Approximate values: calculated results with some random noise added.

Entry for Cl interstitial migration in corundum Al<sub>2</sub>O<sub>3</sub> (R-3c, charge state -1) (remark: In r2SCAN a form with the displaced host atom further from the guest, or the host further rearranged, lies up to 0.2 eV below the lowest compact form; The r2SCAN search in 270 sites also met a path whose top is at only about 0.8 eV): approximate HSE migration energy (E<sub>m</sub>) for three-dimensional transport = 0.61 eV.
Applied to vacancy-mediated Cr diffusion on the Ni sublattice in fcc Ni (Fm-3m), approximate r²SCAN gives the vacancy formation energy (E<sub>vf</sub>) as about 1.3 eV.
The binding energy E<sub>b</sub> for neutral pair from neutral constituents (> 0 is attractive) obtained with approximate HSE for the Si<sub>Al</sub>–O<sub>As</sub> center in B3 AlAs is about 1.8 eV.
The predicted binding energy E<sub>b</sub> for neutral pair from neutral constituents (> 0 is attractive) for As on N's site next to C on N's site in wurtzite GaN (P63mc), using approximate HSE, is 0.53 eV.
The table lists the approximate r2SCAN+rVV10 with HSE06 band edges conduction-band offset (WSeTe minus Mo<sub>0.5</sub>W<sub>0.5</sub>Se<sub>2</sub>) for a vertical WSeTe/Mo<sub>0.5</sub>W<sub>0.5</sub>Se<sub>2</sub> heterostructure of monolayers as about 0.6 eV.
This section concerns Na as an interstitial at the interface of Ge on Si0.25Ge0.75(001) (1.59×10¹⁴ per cm²) (remark: the alloy is an ordered stand-in), whose energy of an interstitial in Si<sub>0.25</sub>Ge<sub>0.75</sub> away from the interface, relative to the main interface site in approximate r²SCAN is about 0.0 eV.
Turning to In migration by the interstitial mechanism in SiC (P63mc, 4H, charge +1), the approximate r²SCAN upper bound on the 3D migration barrier amounts to 4.03 eV.
System: B in place of Al or Ga at the interface of AlAs on GaAs(001) (1.56×10¹⁴ per cm²); functional: approximate r²SCAN; change in band lineup (AlAs minus GaAs): -0.01 eV.
Evaluating the binding energy E<sub>b</sub> for E<sub>F</sub> = E<sub>v</sub> + E<sub>g</sub>/2 (> 0 is attractive) for the V<sub>N</sub>–V<sub>B</sub> center in zinc-blende BN (remark: v_N can rearrange into a lower defect) with approximate HSE gives 3.3 eV.
The entry for a vertical WSe<sub>2</sub>/PtSe<sub>2</sub> heterostructure of monolayers (remark: this method failed a lab check: barrier for holes) records the approximate r2SCAN+rVV10 with HSE06 band edges valence-band offset (PtSe<sub>2</sub> minus WSe<sub>2</sub>) as about -0.7 eV.
The upper bound on the 3D migration barrier for La migration by the interstitial mechanism in InGaZnO4 (P2/m, ordered crystalline, charge +3) (remark: In r2SCAN another form that isn't compact lies up to 0.5 eV below the one that the barrier counts from), according to approximate r²SCAN, is about 2.2 eV.
